1. melt-quenched amorphous Si0.49Mg0.41Sr0.1O1.011N0.319: ML-DFT-HSE06 (remark: a learned potential made the glass) estimated gap with tail states 4.2 eV
2. amorphous As69Al21Y10 oxynitride with 7% N: ML-DFT-r2SCAN (remark: a learned potential made the glass) estimated gap with tail states 3.2 eV
3. melt-quenched amorphous La0.43Ga0.4Al0.09Ti0.08O0.973N0.378: ML-DFT-r2SCAN (remark: a learned potential made the glass) estimated gap with tail states 2.8 eV
4. melt-quenched amorphous Al0.77Si0.23O1.384N0.154: ML-DFT-r2SCAN (remark: a learned potential made the glass) estimated gap with tail states 3.7 eV
5. melt-quenched amorphous Ge22As8Te34Se36: ML-DFT-HSE06 (remark: a learned potential made the glass) estimated gap without tail states 1.7 eV
6. melt-quenched amorphous (SiO2)0.925(Y2O3)0.075: ML-DFT-r2SCAN (remark: a learned potential made the glass) estimated gap with tail states 4.9 eV
7. melt-quenched amorphous Si0.62Al0.21Sc0.17O1.102N0.472: ML-DFT-HSE06 (remark: a learned potential made the glass) estimated gap with tail states 4.3 eV
8. melt-quenched amorphous Ge42As58: ML-DFT-HSE06 (remark: a learned potential made the glass) estimated gap without tail states 1.6 eV
9. melt-quenched amorphous (SiO2)0.802(Al2O3)0.132(Sc2O3)0.066: ML-DFT-HSE06 (remark: a learned potential made the glass) estimated gap with tail states 5.7 eV
10. amorphous Mg57Al32Ti11 oxynitride with 10% N: ML-DFT-r2SCAN (remark: a learned potential made the glass) estimated gap with tail states 3.0 eV
11. melt-quenched amorphous As17Te83: ML-r2SCAN+D3 (remark: a learned potential made the glass) estimated gap without tail states 0.9 eV
12. melt-quenched amorphous Si16As14Te70: ML-r2SCAN+D3 (remark: a learned potential made the glass) estimated gap without tail states 1.1 eV